Estimates, from a fitted model

For each compound: ML-estimated band gap [eV]; ML-estimated Debye temperature [kelvins]; ML-estimated temperature of fusion [K]
CsCoZnS3 = 1.76 211 1200
Sr₀.₇₅Mg₀.₂₅O = 5.39 460 2300
KY(MoO₄)₂ = 3.81 321 1400
Ir0.6Co0.4O2 (P42/mnm) = 0.68 459 1600
MgHg4S3.5Se1.5 (F-43m) = 0.98 168 1200
O₅ReV = 1.42 301 1100
Cr₁.₅Rh₀.₅S₃ = 0.77 398 1500
Bi₁.₉₆Sb₀.₀₄Te₃ = 0.17 161 860